Formula & Symmetry & System & Functional & κ$_{L}$ along c [W/m·K] \\
\hline
Mg5MnO6 & C2/m & at 300 K & ML-r²SCAN+U & 19.6 \\
Sr$_{2}$ZnAsN & P2$_{1}$/m & T = 300 K & ML-r²SCAN+rVV10 & 2.76 \\
ordered Zn$_{0.5}$Mg$_{0.5}$F$_{2}$ & Cmmm & T = 300 K & ML-r²SCAN+U & 13.9 \\
Sr2TbSeO6 & P21/c & at 300 K & ML-r2SCAN & 2.31 \\